A fitted model's guesses (not first-principles results)

triclinic Cs₃CuHf₂Nb₂O₁₂ (001) surface (space group P1̄) by an ML model of the study of adsorption in HSE06+D4 (starting from r²SCAN's structures) → ΔE_H* (HSE06+D4) -1.96 eV
C20H39N5O7 (space group P1), (10-1) surface by an ML model of the study of adsorption in HSE06+D4 (starting from r²SCAN's structures) → ΔE_F* (HSE06+D4) 0.91 eV
amorphous P58Zn37Ti5 oxide by ML-DFT (r2SCAN) (remark: a learned potential made the glass) → DC dielectric constant 7.04
monoclinic BaLi₂O₆Si₂ (space group P2₁) by an ML model of an optimally tuned hybrid with spin-orbit coupling → predicted energy band gap 8.53 eV
orthorhombic Cs₂PbSb₂Sr (space group Ibam) by ML-r²SCAN+rVV10 → mh* 0.77 m_e
interface of Zn₀.₆₂₅Cd₀.₃₇₅Se with In₀.₆₂₅Al₀.₂₅Ga₀.₁₂₅As, coherently strained to (001)-oriented InAs by ML-HSE06 + SOC (remark: this method failed a lab check) → conduction band offset Ec(In₀.₆₂₅Al₀.₂₅Ga₀.₁₂₅As) − Ec(Zn₀.₆₂₅Cd₀.₃₇₅Se) -0.20 eV
tetragonal Co₄Fe₃In (101) surface (space group P4/mmm) by ML-r²SCAN+D4 → WF 4.20 eV
orthorhombic CrHfLiS₄ (space group Imma) by ML-DFT (r2SCAN) (remark: without LO-TO splitting) → highest Γ-point phonon frequency 394 1/cm
BeAl2SnHg2Te4 (space group Cc) by ML-DFT (r2SCAN) → E_form -0.30 eV/atom
orthorhombic Al₂Te (space group Pbca) by ML-DFT (r2SCAN) → electron-phonon resistivity at 300 K 39.1 μΩ cm
rhombohedral CsDyO₂ (0001) surface (space group R3̄m) by ML-r²SCAN+rVV10 (remark: 4f levels left out) → valence band maximum below the vacuum level 1.82 eV
monoclinic As₂CsInZn (101) surface (space group C2/m) by ML-DFT (r2SCAN) → surface formation energy 0.32 J/m²
monoclinic CaLiMoO₆Y (space group Cm) by ML-DFT (r2SCAN) → E_form -2.90 eV/atom
melt-quenched amorphous hafnium tantalum lanthanum oxide (Ta/(Hf+Ta+La) = 0.15, La/(Hf+Ta+La) = 0.02) by ML-DFT (r2SCAN) (remark: a learned potential made the glass) → DC dielectric constant 19.5
orthorhombic MnW₇Zn₂ (010) surface (space group Pmn2₁) by ML-DFT (r2SCAN) → surface formation energy 2.26 J/m²
orthorhombic CaH₃K (space group Pnma) by ML-DFT (r2SCAN) → me* 0.77 m_e